Rough figures, taken from calculations and perturbed at random.

When the V_O-F_O associate in zircon-type HfSiO4 is treated with approximate r2SCAN, the pair binding energy for (F_O–V_O)••• from F_O• + V_O•• (isolated defects minus complex) is 0.0 eV.
For a system consisting of the B dopant occupying Si site 2 in the film of an a-Ti0.50(Si,Ge)0.50-on-Si0.5Ge0.5 contact (coordination 2 Ti + 3 Ge + 2 Si, sample 1), the approximate HSE06 with spin–orbit coupling impurity segregation energy from the bulk is about -0.77 eV.
Q: What is the approximate r2SCAN impurity segregation energy (interface minus bulk Si0.5Ge0.5) for a substitutional Sb impurity (Ge or Si site) at the Si0.5Ge0.5-on-Si(001) interface (1.69×10¹⁴ atoms/cm²) (remark: the alloy is an ordered stand-in)? A: -0.04 eV.
Density functional theory with approximate HSE06 puts the E(1-/2-) - E_VBM for the Ga_Si-B_Si associate in α-quartz SiO2 (P3221) at 4.13 eV.
As for the Se_S-Re_Mo associate in 2H-MoS2 (P63/mmc) (remark: the donor level of Re_Mo is probably too deep), the pair binding energy for (Re_Mo–Se_S)× from Re_Mo× + Se_S× (isolated defects minus complex) with approximate r2SCAN comes out at 0.13 eV.
Result for Ta on Hf's site next to Zr on Hf's site in HfO2 (Pca21), approximate HSE06 level, metastable E_CBM - E(1-/2-): 0.57 eV.
This section concerns the V_O-Al_Si associate in zircon-type HfSiO4, whose E_CBM - E(0/1-) in approximate HSE06 is 2.9 eV.
At the approximate r²SCAN with HSE06 band edges level, the Schottky barrier to the conduction band for the IrTe2/Si (001) interface (remark: this method failed its lab check) is 0.49 eV.
What does approximate r2SCAN give for the E(1-/2-) - E_VBM of the Zr_Sc-Si_Sc associate in cubic Sc2O3 (Ia-3)? about 4.3 eV.
In this work, the pair binding energy for neutral pair from neutral constituents (isolated defects minus complex) for the V_As-Sn_In associate in CuAu-type In0.5Ga0.5As (atomically ordered alloy) at the approximate HSE06 level is -0.41 eV.
Method: approximate r²SCAN+rVV10 with HSE06 band edges; property: Schottky barrier to the valence band; structure: PdSe2 monolayer on a CuZn (110) electrode (remark: the sheet didn't stay whole; this method failed a lab check: a barrier's change between two contacts, against spectra); value: 0.8 eV.
Question: For the Hf_Al-Be_Al associate in w-AlN, what is the E_CBM - E(1+/0) in approximate HSE06? Answer: about 4.53 eV.
